ML-r2SCAN with HSE06 band edges gives a film of Sc₃In on 4H-SiC(0001) (remark: this method failed a lab check) an electron barrier of 1.1 eV.